Surrogate-model predictions

Q: What does estimated r²SCAN+rVV10 give for cubic Co2MnSi(110) on top of tetragonal FePt(001)?
A: The work of interfacial separation is 4.5 J/m^2.

Q: What does estimated r²SCAN+rVV10 give for I4/mmm NbPd3(001) on Fm-3m YN(100) (remark: this method failed a lab check: work of separation)?
A: The work of interfacial separation is 2.2 J/m^2.

Q: What does estimated r²SCAN+rVV10 give for cubic BaO(100) on top of orthorhombic ZnCl2(010)?
A: The work of interfacial separation is 0.8 J/m^2.

Task: estimate the estimated r²SCAN+rVV10 result for trigonal NiTe2(0001) on top of cubic Rb2O(110) (remark: this method failed a lab check: work of separation).
Answer: work of interfacial separation 0.6 J/m^2

Q: What does estimated r²SCAN+rVV10 give for Cmcm ZrSi(001) on Ima2 Ca2Ga2O5(010) (remark: this method failed a lab check: work of separation)?
A: The work of interfacial separation is 2.2 J/m^2.

Task: estimate the estimated r²SCAN+rVV10 result for I41md NbAs(001) on Fm-3m PbSe(100) (remark: this method failed a lab check: work of separation).
Answer: work of interfacial separation 2.5 J/m^2

Task: estimate the estimated r²SCAN+rVV10 result for tetragonal VNi3(101) on top of orthorhombic GeSe(001) (remark: this method failed a lab check: work of separation).
Answer: work of interfacial separation 2.8 J/m^2

Q: What does estimated r²SCAN+rVV10 give for orthorhombic SnS(100) on top of rhombohedral RbTbS2(10-14)?
A: The work of interfacial separation is 0.5 J/m^2.

Q: What does estimated r²SCAN+rVV10 give for rhombohedral RbHoSe2(10-14) on top of orthorhombic MgGeN2(010)?
A: The work of interfacial separation is 0.8 J/m^2.

Q: What does estimated r²SCAN+rVV10 give for tetragonal TiH2(101) on top of cubic MgPd(100)?
A: The work of interfacial separation is 2.4 J/m^2.

Q: What does estimated r²SCAN+rVV10 give for tetragonal Pa(110) on top of tetragonal CuAlS2(101) (remark: this method failed a lab check: work of separation)?
A: The work of interfacial separation is 2.2 J/m^2.